Surrogate-model predictions

crystal & method & remark & work of separation [J/m²] \\
\hline
GaSb(100) (F-43m) covered by InP(100) (F-43m) & surrogate r2SCAN+rVV10 & - & 2.8 \\
Pnma Nb2C(100) on Pna21 MgSiN2(120) & surrogate r2SCAN+rVV10 & this method failed a lab check: work of separation & 3.7 \\
In$_{4}$Se$_{3}$(010) (Pnnm) covered by Cu$_{2}$CdGeTe$_{4}$(001) (I-42m) & surrogate r2SCAN+rVV10 & - & 0.3 \\
La(001)/C49-type TiSi$_{2}$(001) interface & surrogate r2SCAN+rVV10 & this method has passed no lab check, and failed one on pairs that react & 2.4 \\